Estimates, from a fitted model

# ML-estimated characteristic Debye temperature [K]; ML-estimated total thermal conductivity [W/(m K)]
H7WC3S4NO2 = 220, 2.03
barium lead sulfide (Ba0.75Pb0.25S) = 210, 0.98
Li0.3TaS1.3Se0.7 = 230, 3.05
Zr2BPd3 = 280, 8.4
Sr2CuTe0.64W0.36O6 = 400, 2.23
AgCrO3F = 220, 0.93
Tl0.9Pb0.1 = 80, 22.6
Sr-Ru compound SrRu2 = 220, 13.5